Estimates, from a fitted model

# ML-estimated hardness [GPa]; ML-estimated coefficient of linear thermal expansion [10⁻⁶/K]; ML-estimated volume per atom V₀ [Å³]
B2Co5 (C2/c, no. 15) = 11.6 11 9.17
AsF3 = 0.87 36 16.48
Y3AlC = 5.9 9 22.7
VB1.7P0.3 (P6/mmm, no. 191) = 23.0 7.7 8.57
YSi6 = 8.3 7.2 19.25
Cu2.99Y0.01Sb2 = 3.49 18 17.63
NbNdO6Sr2 = 6.7 9 14.60
Hf0.7Nb0.3B2 = 20.8 6.0 9.57
GeTi3 = 9.0 11 16.29
C4Er4Fe13 = 7.1 9 12.67
Ta1.88Mn1.12 = 10.7 8 15.59
TiZn12 = 3.69 21 14.95
P0.15C0.85 = 32.8 7.2 9.96
Sr2MgBr2O2 (I4/mmm) = 2.56 19 19.85
Pb0.89Fe0.07W1.93Ti0.11Ta0.01O6 = 5.9 7.4 13.47
Fe2.66Rh5Si1.8B0.2 = 6.4 10 13.04
C7Nb2Sc2TiW2 = 26.6 7.3 11.03
HfAl1.3Zn1.7 = 4.15 13 16.56
InIr = 3.56 10 16.49
Zr0.5Hf0.5Br3.1 (P6_3/mcm, no. 193) = 1.40 25 31.6
Cr3O = 9.3 11 11.08
C2NiSm = 9.3 9 12.67
Hf2In2O7 = 13.3 9 12.21
Pd0.05In0.95Sb = 2.45 10 31.2